# Machine-learning estimates for materials that may not exist (not calculations)

Within ML-r2SCAN, Pd₂RuCl₈ in C2/m is found to have a ΔE to next VB (same spin) of 0.08 eV.

SbGeS₃ in P3̄1m was studied in ML-r2SCAN+rVV10, where its effective mass of conduction electrons within the a–b plane equals 0.24 m₀.

NaInO₂ in Pmma was studied in ML-r2SCAN, where its electron-polaron mass m_pol equals 0.36 m₀.

Within ML-r2SCAN+rVV10, Sn₆Se₅S in C2/m is found to have a shear wave velocity of 2.3 km/s.

Within ML-HSE06, Cs₂MgB₂S₆ in P2₁/c is found to have a predicted minimum direct energy gap of 3.4 eV.

Within ML-r2SCAN with spin–orbit coupling, Zr₂₂B₂H₃₆Br₄O₁₁ in P1 is found to have a coefficient α of the linear-in-k spin splitting in the conduction band of 0.112 eV Å.

Within ML-r2SCAN, Ni₆PdAl₅ in Immm is found to have an electronic density of states at the Fermi level N(E_F) of 0.53 per eV per atom.

Within ML-r2SCAN+rVV10, hexagonal Ti₂AlN(0001) deposited on trigonal SiO₂(011̄1) is found to have a shortest interatomic distance across the interface of 2.0 Å.

La₃Pd in Pnma was studied in ML-r2SCAN, where its optical dielectric constant (real part, 633 nm) equals -12.

Within ML-r2SCAN, Hf₄P₂O in C2/m is found to have an imaginary part of the dielectric constant due to interband transitions at 1 eV of 28.

Sr3V3IrO13 in P3221 was studied in ML-r2SCAN shifted to the HSE06 gap, where its n (E ∥ c, λ = 589 nm) equals 2.2.

Ba₃InN₃ in Pnma was studied in ML-r2SCAN+rVV10, where its slope of E_g versus pressure equals 16 meV/GPa.